Estimates, from a fitted model

For each compound: ML-estimated lattice constant a [ångströms]; ML-estimated volume per atom [Å³ per atom]; ML-estimated T_m [kelvin]; ML-estimated formation enthalpy [eV/atom]
SrAlGe4O10 [P4/ncc] 8.96 13.5 1635 -2.41
cubic Mn$_4$Ge$_6$Pd$_7$ [Im$\bar{3}$m] 7.33 15.1 1168 -0.44
rhombohedral magnesium hexafluorotitanate (MgTiF$_6$) [R$\bar{3}$] 5.464 13.3 1037 -3.71
CaPbCl6 [Fm-3m] 9.29 30 645 -1.51
cubic Ag$_3$F$_6$Tb [Fm$\bar{3}$m] 7.78 15.1 932 -2.38
tetragonal SrSn$_2$Au$_2$ [I4/mmm] 4.699 25 1142 -0.52
TiN0.8883O0.0468 [Fm-3m] 4.698 9.7 3042 -1.81
P1.628As0.3Sb1.82Te4.64Cu0.613 [P-3m1] 5.356 29 689 -0.07
tetragonal BaCe$_2$CoO$_5$ [P4/mbm] 6.79 14.8 2062 -3.09
tetragonal Ge$_2$NTb$_2$ [P4/mbm] 6.62 18.9 1759 -1.10
tetragonal Ir$_5$Pd$_4$ [P4$_1$2$_1$2] 4.908 14.4 1926 0.04
tetragonal KTaI$_{0.06}$F$_{5.94}$ [P$\bar{4}$c2] 7.18 16.6 570 -3.37
cubic Ca$_4$Mg$_3$ [I$\bar{4}$3d] 8.64 34 915 -0.11
rhombohedral CsLuSe$_2$ [R$\bar{3}$m] 4.156 31 1731 -1.93
Al2Zn5Te8 [F-43m] 6.35 29 1360 -0.62
cubic SrNi$_3$B [Pm$\bar{3}$m] 4.457 13.7 1409 -0.24
hexagonal RbZnCO$_3$F [P$\bar{6}$c2] 5.117 14.0 1051 -2.07
tetragonal Y$_2$Ga [I4/mcm] 6.72 26 1498 -0.56
rhombohedral ScFeB$_2$S$_6$ [R$\bar{3}$] 7.99 17.8 1311 -0.98
PrGe2Ru3 [No. 191] 6.041 17.0 1865 -0.51
tetragonal CaMgSb$_2$ [I4/mmm] 4.930 28 1266 -0.75
cubic Al$_3$Sc$_{0.65}$Hf$_{0.35}$ [Pm$\bar{3}$m] 4.138 17.3 1700 -0.46
hexagonal Re$_7$I$_3$ [P6$_3$/mmc] 3.880 21 1901 0.08
trigonal Sr$_{0.28}$Ca$_{0.72}$Al$_2$Ge$_2$ [P$\bar{3}$m1] 4.142 22 1280 -0.45
rhombohedral Bi$_{12}$Se [R$\bar{3}$m] 5.071 34 579 -0.03
tetragonal Zn$_3$Ni(SbO$_2$)$_8$ [P4$_2$/mbc] 9.03 15.1 1125 -1.52
Ce3Ag0.7452Cu0.0648SnS7 [P63] 10.96 23 1623 -1.75
cubic As$_{1.8}$CoP$_{1.2}$ [Im$\bar{3}$] 8.10 16.0 1354 -0.32
Ba0.1Mg0.9Se [Fm-3m] 6.066 23 1657 -1.58
cubic Ca$_2$ZnNiO$_4$ [Fm$\bar{3}$m] 4.096 11.7 1930 -2.40
rhombohedral CsInSi$_2$S$_6$ [R$\bar{3}$m] 8.73 26 1164 -1.02
Tl2TiI6 [Fm-3m] 10.22 38 718 -0.75